Neural-network predictions for possibly hypothetical materials

ML-HSE06 hybrid DFT run on trigonal TcTi₄Rb₂GeH₁₁ in P3̄, #147 finished: predicted band-gap energy = 0.97 eV
ML-HSE06 hybrid DFT run on monoclinic SnPbTl₂F₄ in C2/c, #15 finished: predicted band-gap energy = 2.16 eV
ML-evGW0 run on tetragonal SiSnBi₂Te₇As in P4/nmm, #129 finished: predicted band-gap energy = 0.63 eV
ML-HSE06 hybrid DFT run on orthorhombic PbCsBr₂Cl in Cmcm, #63 finished: predicted band-gap energy = 3.80 eV
ML-GW (G0W0@r2SCAN) run on tetragonal LaSeF in P4/nmm, #129 finished: predicted band-gap energy = 2.63 eV
ML-HSE06 hybrid DFT run on tetragonal Sr₈Sb₅At in I4̄, #82 finished: predicted band-gap energy = 1.62 eV
ML-HSE06 hybrid DFT run on K7MgAl2SiP7 in C2/m finished: predicted band-gap energy = 1.96 eV
ML-HSE06+D3 run on tetragonal SnCu₂O₄ in I4₁/a, #88 finished: predicted band-gap energy = 2.69 eV
ML-HSE06 hybrid DFT run on YSc2In3Se6 in P63/mcm finished: predicted band-gap energy = 0.71 eV
ML-DD-r2SCANH with spin-orbit coupling run on Sn3RuS4 in P63mc finished: predicted band-gap energy = 1.47 eV
ML-HSE06 hybrid DFT run on orthorhombic CoRb₅H₈ in Cmmm, #65 finished: predicted band-gap energy = 3.56 eV
ML-HSE06 hybrid DFT run on tetragonal Sn₂RuNi in P4/mmm, #123 finished: predicted band-gap energy = 0.00 eV